Estimates for ideal, clean interfaces

Crystal & Method & W$_{sep}$ [J/m2] \\
\hline
Ir$_{2}$P(111) on Ta$_{2}$C(10$\bar{1}$0) & estimated r2SCAN+rVV10 & 5.51 \\